Output of a DFT surrogate for possibly hypothetical materials

At the ML-r²SCAN level, N in Ru at 550 K shows a grain boundary segregation free energy of -1.2 eV.
According to ML-r²SCAN+rVV10, the interface between Nb(110) and ThH2-structured Pt2Si(101) (remark: this method failed a lab check) has an ideal work of separation (W_sep) of 3.9 J/m^2.
According to ML-r²SCAN, the (112) surface of Sr3Ir2Sn2 (space group Immm) has a WF of 3.2 eV.
According to ML-r²SCAN with hybrid band edges, amorphous Zr0.7Y0.3O1.85 on GaN (remark: a learned potential made the glass; this method failed a lab check) has a conduction-band offset (Zr0.7Y0.3O1.85 minus GaN) of 1.4 eV.
At the ML-r²SCAN+rVV10 level, CdIn2Se4 in bilayer form (remark: this method failed a lab check) shows an interfacial work of separation of 0.31 J/m^2.
At the ML-HSE06+D3 level, belloite (Cu(OH)Cl) shows a heat of formation of -0.9 eV/atom.
At the ML-r²SCAN with hybrid band edges, after melting in r²SCAN level, amorphous Zr0.6Ge0.4O2 on InGaAs2 (remark: this method failed a lab check) shows a conduction-band offset (Zr0.6Ge0.4O2 minus InGaAs2) of 2.4 eV.
According to ML-r²SCAN+rVV10, amorphous Al0.46Si0.44Ge0.1Ox (remark: a learned potential made the glass) has an E-modulus of 87 GPa.
At the ML-r²SCAN+rVV10 level, amorphous W–Si–Te (8 at.% W, 28 at.% Si and 64 at.% Te) (remark: a learned potential made the glass) shows a density of 4.8 g/cm^3.
According to ML-r²SCAN, amorphous Ge–As–Se–S (20 at.% Ge, 7 at.% As, 43 at.% Se and 30 at.% S) (remark: a learned potential made the glass) has a static k value of 7.0.
At the ML-HSE06 + spin-orbit coupling level, a Si0.875Sn0.125/Al0.6875Ga0.3125P0.8125Sb0.1875 heterostructure, strained to GaP0.5Sb0.5 (001) (remark: this method failed a lab check) shows a valence-band offset (Si0.875Sn0.125 minus Al0.6875Ga0.3125P0.8125Sb0.1875) of 0.3 eV.
At the ML-HSE06 + spin-orbit coupling level, an InP/In0.125Al0.875As0.625Sb0.375 heterostructure, strained to InP (001) (remark: this method failed a lab check) shows a valence-band offset (InP minus In0.125Al0.875As0.625Sb0.375) of -0.4 eV.
According to ML-r²SCAN+rVV10, the interface between Os(0001) and Sn-terminated 211 MAX-structured Zr2SnC(0001) (remark: this method failed a lab check) has an ideal work of separation (W_sep) of 3.5 J/m^2.
At the ML-r²SCAN level, W alloyed with K (T = 750 K) shows a grain boundary segregation free energy of -2.7 eV.
According to ML-r²SCAN, Ir alloyed with V (T = 600 K) has a grain boundary segregation free energy of -0.1 eV.
At the ML-r²SCAN+rVV10 level, the (103) surface of BaSrY2O5 (space group I-42d) shows an ionisation energy of 4.1 eV.
At the ML-r²SCAN level, a neutral Cs vacancy in triclinic CsAlAs2Se5 (space group P1) (Cs-rich growth conditions) shows a formation enthalpy of 4.1 eV.
According to ML-HSE06, monoclinic Sr2ScNbO6 (space group C2/m) has an electronic dielectric constant of 4.2.
At the ML-r²SCAN level, orthorhombic Ba2ScAmS6 (space group Amm2) shows an effective hole mass of 1.6 mₑ.
At the ML-r²SCAN+rVV10 with HSE06 band edges level, single-layer PbI2/In(101) (remark: this method failed a lab check) shows an n-type SBH of -0.3 eV.
According to ML-r²SCAN, trigonal Rb3AgMn2F8 (space group P-3m1) has an average electron effective mass of 0.6 mₑ.
According to ML-r²SCAN, Pb3GeS4 (space group Pm) has a clamped-ion permittivity ε_∞ computed with the r2SCAN functional of 11.
According to ML-r²SCAN, triclinic Ba8Bi4O17 (space group P1) has a static ε_r of 26.
According to ML-r²SCAN, a (100) slab of monoclinic VCrSi4 (space group P2) has a WF of 4.3 eV.
According to an ML model of the study of a defect (r²SCAN, against HSE06's band edges, with one trapped carrier's self-interaction removed), a Cl-on-S substitution in cubic BeS (space group F-43m) (remark: further charges may be stable) has a ΔH_f of the defect at E_F = E_VBM + E_g/2 in its most favorable growth limit of 0.5 eV.
According to ML-r²SCAN, Cu alloyed with Cd (T = 650 K) has a grain boundary segregation free energy of -0.5 eV.
According to ML-RPBE, a (010) slab of orthorhombic TaGaB (space group Cmcm) has an oxygen adsorption energy calculated with the RPBE functional of -0.2 eV.
According to ML-r²SCAN+rVV10, amorphous silicon germanium tin oxide (Ge/(Si+Ge+Sn) = 0.27, Sn/(Si+Ge+Sn) = 0.12) (remark: a learned potential made the glass) has a formation energy per atom (E_form) of -2.5 eV/atom.
According to ML-r²SCAN on a learned potential's paths, O hopping between interstitial positions in tetragonal La4MgCuO8 (space group P4/ncc) (ion charge: -2, path: the easiest) has a migration energy of 1.1 eV.
At the ML-RPBE level, a (10-14) slab of rhombohedral Ru2Ni2Cu (space group R-3m) shows a nitrogen adsorption energy calculated with the RPBE functional of -0.5 eV.
According to ML-r²SCAN+rVV10 with HSE06 band edges, the WS2(0001) [P6_3/mmc]/Ca3BN3(110) [P4/mmm] heterojunction has a valence-band offset (WS2 minus Ca3BN3) of -1.0 eV.
At the ML-r²SCAN with HSE06 band edges level, the LaC2/Si(111) interface, with Au segregated at the interface (remark: this method failed a lab check) shows an n-type SBH of 0.4 eV.